{"compound": "Ga2HfO5", "space_group": "Cmcm", "system": "(001) surface, from the bulk band edges", "method": "ML-r²SCAN", "ionization potential [eV]": 6.82}
{"compound": "NiZnF4", "space_group": "C2/c", "system": "(110) surface, from the bulk band edges", "method": "ML-r²SCAN", "ionization potential [eV]": 7.85}
{"compound": "O₉ScTa₃(10-2) slab", "space_group": "No. 11", "system": "from the bulk band edges", "method": "ML-r²SCAN", "ionization potential [eV]": 8.15}
{"compound": "double perovskite Ca₂CoO₆Ta(010) slab", "system": "from the bulk band edges", "method": "ML-HSE06", "ionization potential [eV]": 7.81}
{"compound": "Cu₂O₅Zn₃(010) slab", "space_group": "No. 71", "system": "from the bulk band edges", "method": "ML-r²SCAN", "ionization potential [eV]": 4.93}
{"compound": "Ba₃Ga₁₀O₂₀Ti(100) slab", "space_group": "No. 12", "system": "from the bulk band edges", "method": "ML-r²SCAN", "ionization potential [eV]": 5.81}
{"compound": "RaS₃(001) slab", "space_group": "No. 18", "system": "from the bulk band edges", "method": "ML-HSE06", "ionization potential [eV]": 6.16}
{"compound": "strontium hydroxyfluoride (Sr(OH)F)", "space_group": "No. 62", "system": "(001) surface plane, from the bulk band edges", "method": "ML-r²SCAN", "ionization potential [eV]": 6.00}
{"compound": "barium magnesium niobate (Ba₃MgNb₂O₉)", "space_group": "No. 164", "system": "(01-12) surface plane, from the bulk band edges", "method": "ML-r²SCAN", "ionization potential [eV]": 5.72}
{"compound": "Sc2CrO4", "space_group": "P-42m", "system": "(001) surface, from the bulk band edges", "method": "ML-HSE06", "ionization potential [eV]": 4.66}
{"compound": "AlInMgS₄(110) slab", "space_group": "No. 91", "system": "from the bulk band edges", "method": "ML-r2SCAN+rVV10", "ionization potential [eV]": 6.62}
{"compound": "Be2Cd3Se5", "space_group": "I-4m2", "system": "(001) surface, from the bulk band edges", "method": "ML-HSE06", "ionization potential [eV]": 5.70}
{"compound": "Fe₂Na₄O₅(100) slab", "space_group": "No. 14", "system": "from the bulk band edges", "method": "ML-r2SCAN+U", "ionization potential [eV]": 4.17}
{"compound": "K₂PtS₂(001) slab", "space_group": "No. 71", "system": "from the bulk band edges", "method": "ML-HSE06", "ionization potential [eV]": 2.62}
{"compound": "BaF₆Sr₂(105) slab", "space_group": "No. 139", "system": "from the bulk band edges", "method": "ML-HSE06", "ionization potential [eV]": 8.99}
{"compound": "NiO₅Sn₂(100) slab", "space_group": "No. 63", "system": "from the bulk band edges", "method": "ML-r²SCAN", "ionization potential [eV]": 6.20}
{"compound": "Bi₂MgO₆Ti(111) slab", "space_group": "No. 14", "system": "from the bulk band edges", "method": "ML-r²SCAN", "ionization potential [eV]": 5.95}
{"compound": "CdCN2", "space_group": "I-42d", "system": "(110) surface, from the bulk band edges", "method": "ML-HSE06", "ionization potential [eV]": 6.85}
{"compound": "B₃O₈Re(100) slab", "space_group": "No. 38", "system": "from the bulk band edges", "method": "ML-HSE06", "ionization potential [eV]": 9.17}
{"compound": "Cd2GeO4", "space_group": "I4mm", "system": "(112) surface, from the bulk band edges", "method": "ML-HSE06", "ionization potential [eV]": 7.15}
{"compound": "Ca₂MnO₆Sb(201) slab", "space_group": "No. 11", "system": "from the bulk band edges", "method": "ML-r2SCAN+U", "ionization potential [eV]": 5.40}
{"compound": "GaScO3", "space_group": "R-3c", "system": "(02-21) surface, from the bulk band edges", "method": "ML-r²SCAN", "ionization potential [eV]": 7.18}
{"compound": "CsO₈PtS₂(110) slab", "space_group": "No. 82", "system": "from the bulk band edges", "method": "ML-HSE06", "ionization potential [eV]": 8.06}
{"compound": "Bi₃InSe₈Sn₂(010) slab", "space_group": "No. 12", "system": "from the bulk band edges", "method": "ML-r2SCAN+rVV10", "ionization potential [eV]": 5.01}
{"compound": "Mn6SiO8", "space_group": "F-43m", "system": "(100) surface, from the bulk band edges", "method": "ML-HSE06", "ionization potential [eV]": 5.20}
{"compound": "O₆Sr₄W(11-1) slab", "space_group": "No. 15", "system": "from the bulk band edges", "method": "ML-HSE06", "ionization potential [eV]": 2.29}
{"compound": "Ac₂AlS₆Sc(010) slab", "space_group": "No. 14", "system": "from the bulk band edges", "method": "ML-r²SCAN", "ionization potential [eV]": 6.30}
{"compound": "CdCl₆CsV(11-2) slab", "space_group": "No. 5", "system": "from the bulk band edges", "method": "ML-HSE06", "ionization potential [eV]": 7.35}
{"compound": "Lu2MoO6", "space_group": "P2/c", "system": "(10-1) surface, from the bulk band edges", "method": "ML-r²SCAN", "ionization potential [eV]": 7.34}
{"compound": "BiCsNaRb(10-10) slab", "space_group": "No. 164", "system": "from the bulk band edges", "method": "ML-HSE06", "ionization potential [eV]": 2.23}
{"compound": "AlCaO₆SbSr(102) slab", "space_group": "No. 7", "system": "from the bulk band edges", "method": "ML-r²SCAN", "ionization potential [eV]": 6.19}
{"compound": "CdF₆RbRh(001) slab", "space_group": "No. 74", "system": "from the bulk band edges", "method": "ML-r²SCAN", "ionization potential [eV]": 5.77}